ML-DFT (r2SCAN) gives a ScNi/Si (110) stack, with interfacial Hf a specific interfacial energy of -0.6 J/m^2. ML-DFT (r2SCAN) gives Nb3Os on ZnO(10-10) a specific interfacial energy of 0.4 J/m^2. ML-DFT (r2SCAN) predicts that a W5Si3/AlGaN2 (0001) stack has a specific interfacial energy of 2.0 J/m^2. ML-DFT (r2SCAN) gives a CaAl2/GaP (001) stack a specific interfacial energy of -0.1 J/m^2. ML-DFT (r2SCAN) gives a NiAs/ZnS (001) stack a specific interfacial energy of 1.1 J/m^2. ML-DFT (r2SCAN) predicts that a Hf3Si2/GaAs (001) stack has a specific interfacial energy of 0.5 J/m^2. ML-DFT (r2SCAN) gives AuPb2 on Ge(110) a specific interfacial energy of 0.6 J/m^2. ML-DFT (r2SCAN) predicts that a Sc2Pt/AlGaSb2 (110) stack has a specific interfacial energy of 0.0 J/m^2. ML-DFT (r2SCAN) predicts that a Cu2As/Si (001) stack, with interfacial In has a specific interfacial energy of 0.5 J/m^2. ML-DFT (r2SCAN) predicts that a TaPt2/CdSe (000-1) stack has a specific interfacial energy of 1.2 J/m^2. ML-DFT (r2SCAN) predicts that a LuSi/AlN (0001) stack has a specific interfacial energy of 1.8 J/m^2. ML-DFT (r2SCAN) predicts that an AgZn/GaSb (110) stack has a specific interfacial energy of 0.6 J/m^2. ML-DFT (r2SCAN) predicts that a VB2/BAs (110) stack has a specific interfacial energy of 2.1 J/m^2. ML-DFT (r2SCAN) predicts that LaGa2 on Si(001) has a specific interfacial energy of 0.6 J/m^2. ML-DFT (r2SCAN) predicts that an ErPt2/ZnTe (001) stack has a specific interfacial energy of 0.4 J/m^2. ML-DFT (r2SCAN) predicts that a Ta5B6/3C-SiC (001) stack has a specific interfacial energy of 2.1 J/m^2. ML-DFT (r2SCAN) predicts that CaGe on SiGe(110) has a specific interfacial energy of 0.6 J/m^2. ML-DFT (r2SCAN) gives a LaIr5/O-terminated diamond (111) stack a specific interfacial energy of -2.7 J/m^2. ML-DFT (r2SCAN) gives YCu2 on CdZnTe2(001) a specific interfacial energy of -0.6 J/m^2. ML-DFT (r2SCAN) predicts that a NbGe2/Cd2SeTe (110) stack has a specific interfacial energy of 1.2 J/m^2. ML-DFT (r2SCAN) predicts that Pd3B on Ga2AsSb(110) has a specific interfacial energy of 0.0 J/m^2. ML-DFT (r2SCAN) gives WGe2 on CdTe(001) a specific interfacial energy of 1.4 J/m^2. ML-DFT (r2SCAN) predicts that a Co2Si/Si (110) stack, with interfacial Ge has a specific interfacial energy of 0.6 J/m^2. ML-DFT (r2SCAN) gives a ZrAg/ZnO (000-1) stack a specific interfacial energy of -3.3 J/m^2.